Machine-learning estimates, not calculations

Crystal	Method	Remark	Work of separation W_sep [J/m2]
Pd(111) deposited on TaN-terminated Ta2N(−12−11)	estimated r2SCAN+rVV10	this method has passed no lab check, and failed one on pairs that react	4.57
SrMg(100) covered by Mn2Au(001)	estimated r2SCAN+rVV10	-	2.29
TiSb2(101) covered by LaTe(100)	estimated r2SCAN+rVV10	-	1.22
rhombohedral CuAlO2(01-12) covered by PdCoO2(01-12)	estimated r2SCAN+rVV10	this method failed a lab check: work of separation	2.82
P6/mmm TaB2(10-11) on F-43m InP(110)	estimated r2SCAN+rVV10	this method failed a lab check: work of separation	1.47
Ca(001) deposited on HfSi(210)	estimated r2SCAN+rVV10	this method has passed no lab check, and failed one on pairs that react	1.74
Sr3V2O8(0001) covered by SnWO4(010)	estimated r2SCAN+rVV10	-	0.63
SiO2(100) [I-42d] covered by PdCoO2(0001)	estimated r2SCAN+rVV10	this method failed a lab check: work of separation	2.61
hexagonal CdSe(10-10) covered by PtSi(100)	estimated r2SCAN+rVV10	this method failed a lab check: work of separation	1.03
Cs2TeBr6(111) covered by ZrRu(100)	estimated r2SCAN+rVV10	this method failed a lab check: work of separation	1.93
LaZn(110) covered by Mo2B(211)	estimated r2SCAN+rVV10	-	3.13
Ag(111) deposited on ZrSi(210)	estimated r2SCAN+rVV10	this method has passed no lab check, and failed one on pairs that react	2.14
P-3m1 SrZn2P2(10-11) on F-43m CdTe(110)	estimated r2SCAN+rVV10	-	0.32
Sr3V2O8(0001) covered by ZrMo2(111)	estimated r2SCAN+rVV10	this method failed a lab check: work of separation	2.08
K3AuO(110) covered by Pd4S(001)	estimated r2SCAN+rVV10	this method failed a lab check: work of separation	0.78
I4/mcm Ir3Si(001) on Cmc21 WP2(010)	estimated r2SCAN+rVV10	-	3.38
Pb2ZrTiO6(110) [perovskite (100)] covered by Bi2O2Se(101)	estimated r2SCAN+rVV10	-	0.92
6H SiC(0001)B covered by Ti(10-11)	estimated r2SCAN+rVV10	this method failed a lab check: work of separation	6.01
SrO(100) covered by CaCN2(01-12)	estimated r2SCAN+rVV10	-	0.77
CuInS2(110) covered by Ir2P(110)	estimated r2SCAN+rVV10	this method failed a lab check: work of separation	1.89
AlTi4N3(0001) covered by Ag(111)	estimated r2SCAN+rVV10	-	3.64
HfGe2(010) covered by Mg(10-10)	estimated r2SCAN+rVV10	-	1.93
Ce(111) deposited on N-terminated Ti3AlN(001)	estimated r2SCAN+rVV10	this method has passed no lab check, and failed one on pairs that react	2.48
HfS3(001) covered by CuAl(11-2)	estimated r2SCAN+rVV10	this method failed a lab check: work of separation	0.92